Predictions of a model fitted to DFT for real and hypothetical materials (not first-principles results):

Within ML-r2SCAN+rVV10 with HSE06 band edges, gold(001) on an orthorhombic perovskite-type lanthanum scandate (010) substrate is found to have an electron injection barrier of 3.88 eV.

Within an ML model of a dielectric-dependent hybrid with spin–orbit coupling, the silver tantalate/BaTi₀.₂₅Ge₀.₇₅O₃ interface, pseudomorphic on SrSnO₃(001) (remark: this method failed a lab check) is found to have a valence band offset of AgTaO₃ with respect to BaTi₀.₂₅Ge₀.₇₅O₃ of 0.34 eV.

Within ML-r2SCAN, the (100) surface of Sr2Cd3Bi4 in Cmce is found to have a surface energy of 0.43 J/m2.

Within ML-r2SCAN+rVV10, the (201) surface of Ca4Te3Se in Cmmm is found to have a surface energy of 0.45 J/m2.